Estimates, from a fitted model

ML-estimated C11 [GPa]:
Nb2ZnPb3O9 is 159
In0.93Al0.07As (F-43m) is 83
Sr2RuS4 is 86
Cd2Ge is 90
NbGaCa2O6 is 279
Ba0.19Ca0.81AgP (P6_3/mmc) is 132
ZnSe2.7Te0.3 is 53
KCaF3 is 111
Sr2Ga2Se5 is 78
CrCoPd (Fm-3m) is 220
SiW3 (Pm-3n) is 561
YbSn6 is 75
SiWO4 (I4_1/a) is 432
SnH2 is 21.2
Nb0.9V0.1P (I4_1md) is 342
Ce0.9Eu0.1O1.925 is 353
B2Co3 (P4/mbm) is 376
Mg0.97Fe0.03O2H2 (P-3m1) is 160
Si0.7Sn0.3 is 126
Mn0.9506Cd0.0294Mg0.01Ca0.01CO3 (R-3c) is 221
HoIr2B2C is 342
V0.08Ta0.92 (Im-3m) is 267
Cs2SBr6 is 18.6
InB2Mo5 is 398